1. In$_{0.375}$Al$_{0.0625}$Ga$_{0.5625}$P/GaAs interface, (001) orientation, at the in-plane lattice constant of InP: ML-HSE06 + spin-orbit coupling (remark: this method failed a lab check) valence band offset (In$_{0.375}$Al$_{0.0625}$Ga$_{0.5625}$P relative to GaAs) -0.39 eV